Surrogate-model predictions for possibly hypothetical materials:

Crystal  Method  Remark  Electron barrier from the first layer into the second [eV]
In0.5625Ga0.4375As/In0.625Ga0.375As0.4375P0.5625 on InP(001)  ML-HSE06 + SOC  this method failed a lab check  0.2